Machine-learning estimates, not calculations

Task: estimate the ML-predicted HSE06 result for a complex of boron replacing a silicon atom and tin replacing a silicon atom in 4H-SiC (remark: shallow levels aren't counted).
Answer: thermodynamic 0/-1 level above the valence band 0.4 eV